formula, space group, system, theory, remark, result
Sr2Mg3Ga2, C2/m, "neutral Sr vacancy, Sr-rich", ML-PBEsol, -, energy of formation 1.96 eV
Pd2SeO5, P-1, -, ML-r2SCAN+rVV10, -, CBM effective mass 2.26 m_0
amorphous GaSbSe (atomic ratio Ga:Sb:Se = 19:34:47), -, -, ML-r2SCAN+rVV10, a learned potential made the glass, modulus of elasticity 28.8 GPa
CuBaSeF, "P4/nmm, tetragonal", "S atom occupying a Se lattice site, in the growth that favours it most", ML-r2SCAN with HSE06 band edges, further charges may be stable, midgap formation energy 0.53 eV
Al3ZnSr, "P-3, trigonal", -, ML-r2SCAN, -, bulk modulus 57 GPa
AsTeSe2, "C2/c, monoclinic", Al atom occupying a Se lattice site, ML-r2SCAN+rVV10 with HSE06 band edges, further charges may be stable, (+/0) charge transition level above the VBM 0.58 eV
film of cubic ZrO2(110) on InTaO4(010), -, -, ML-r2SCAN+rVV10 with HSE06 band edges, -, valence band step from InTaO4 to ZrO2 0.76 eV
YScO3/Ba0.5Pb0.5Zr0.5Ge0.5O3 heterojunction on a (001) LaGaO3 substrate, -, -, an ML model of a dielectric-dependent hybrid + spin-orbit coupling, this method failed a lab check, conduction band step from YScO3 to Ba0.5Pb0.5Zr0.5Ge0.5O3 -2.03 eV